# Approximate values from a learned model

Ag2SiTeS2 in P21/c, monoclinic by ML-TASK → estimated band gap 2.14 eV
NiIr6Ge14 in Im-3m, cubic by ML-r2SCAN → estimated band gap 0.00 eV
AgTcO4 (001) deposited on SnO2 (101) by ML-r2SCAN+rVV10 (remark: this method failed a lab check) → work of separation 1.28 J/m²
TiNi contact to Ge (100) by ML-r2SCAN with HSE06 band edges (remark: this method failed a lab check) → electron barrier 0.43 eV
Sr2H3B5O11 in C2, monoclinic by ML-DD-r2SCANH with spin-orbit coupling → estimated band gap 9.58 eV
Sb (0001) coating on Sr-ended orthorhombic perovskite-type SrSnO3 (010) by ML-r2SCAN+rVV10 (remark: this method failed a lab check) → work of separation 0.36 J/m²
MnTi3O8 in Cmmm, orthorhombic, neutral O monovacancy, O-rich regime by ML-r2SCAN+U → defect formation energy 2.44 eV
Cu3ZnTe4 in P-43m, cubic by ML-r2SCAN → shear modulus 11.8 GPa
Bi2Al4Te9 in P21/m, monoclinic by ML-HSE06+D3 → energy of formation -0.39 eV per atom
Ta2Ti4MnO15 in P-1, triclinic by ML-r2SCAN+U → mean electron mass 5.1 electron masses
CoPS in Pbca by ML-r2SCAN → static permittivity 19.7
AlGaAs (Al content 50%)/AlGaAs (Al content 87.5%) heterojunction, (001) orientation, at the in-plane lattice constant of AlP by ML-HSE06 + SOC (remark: this method failed a lab check) → hole barrier from the first layer into the second 0.25 eV
Ba6SnNb4O18 in R-3m, rhombohedral, W-for-Nb substitution by ML-r2SCAN with HSE06 band edges (remark: further charges may be stable) → transition level above valence band (+1/0) 3.98 eV
Ba3Sc2O5Se in P4/mmm, tetragonal, vacancy-mediated O self-diffusion, ion charge: -2, path: the easiest by ML-HSE06 on a learned potential's paths → migration barrier 0.62 eV
Cd2Si3Se7S in Cm, monoclinic, (221) surface by ML-r2SCAN+rVV10 → ionization potential 5.89 eV
La in P63/mmc, hexagonal, isolated Co solute atom by ML-r2SCAN → heat of solution from its element 0.82 eV
Hf17Ga6Cu20Pd27 in R-3m by ML-r2SCAN → bulk modulus 166 GPa
Nb2Hf2TaSi3 in Cmcm, (201) surface by ML-r2SCAN → work function 4.20 eV
In3NiPo8 in R3 by ML-r2SCAN+rVV10 → shear modulus 12.0 GPa
Ta (110)/Cu2ZnSiTe4 (001) interface by ML-r2SCAN+rVV10 with HSE06 band edges (remark: this method failed a lab check) → electron barrier 0.62 eV
Ag2CdGeTeS3 in Cm, In on Ag's site by an ML model of the study of a defect (r2SCAN, against HSE06's band edges) (remark: further charges may be stable) → defect's formation energy in mid-gap, under the growth that favours it 0.96 eV
Ag3Sb on ZnO(0001) by ML-r2SCAN with HSE06 band edges (remark: this method failed a lab check) → electron barrier -0.24 eV
SrZr0.25Ti0.75O3/Sr0.5Ca0.5ZrO3 on BaTiO3(001) by an ML model of a dielectric-dependent hybrid + SOC (remark: this method failed a lab check) → electron barrier from the first layer into the second 1.76 eV
Cd2TiO4 in Amm2, orthorhombic, (010) surface by ML-r2SCAN → surface energy 0.98 J/m²